A machine-learned model estimated all of the following values to approximate the stated functional; they are not calculations or measurements. Some random noise has been added.

Q: What is the estimated HSE06 pairwise binding energy for interstitial W immediately neighbouring interstitial N in ZnTe (remark: all defects neutral)? A: 4.3 eV.
In the case of one Pd atom in an interstitial position and an extra Ti atom between lattice sites on neighbouring sites in β-Ga2O3 (remark: all defects neutral), the defect-pair binding energy from estimated HSE06 is 0.9 eV.
When an interstitial Zn atom in the first coordination shell of substitutional Br on the As site in AlAs (F-43m) is treated with estimated HSE06, the association energy (energy released on pairing, with all species neutral) is 0.38 eV.
The estimated HSE06 prediction for the binding energy (separated minus paired, all defects neutral) of a vacancy left by a missing O atom adjacent to the Mn_In substitutional defect in bixbyite In2O3 is 0.4 eV.
As for a complex of interstitial H and S substituting for P at nearest-neighbour separation in InP (F-43m) (remark: all defects neutral), the binding energy with estimated HSE06 comes out at 0.6 eV.
Estimated HSE06 predicts the defect-defect binding energy for a defect pair in ZnSe (F-43m) with a single C interstitial next to Al at an interstitial site (remark: all defects neutral) to be about 3.55 eV.
In estimated HSE06, the pair binding energy associated with the Mn_W substitutional defect next to As substituting for S in bulk 2H-WS2 (remark: all defects neutral) is about 1.1 eV.
In this work, the defect-pair binding energy for the nearest-neighbour configuration of one P atom in place of a host O atom and interstitial Ti in In2O3 (remark: all defects neutral) at the estimated HSE06 level is 2.5 eV.
With exchange and correlation described by estimated HSE06, the complex binding energy (sum of the two neutral formation energies minus that of the neutral pair) for interstitial Nb with F occupying one O site as its nearest neighbour in fluorite CeO2 is 0.1 eV.
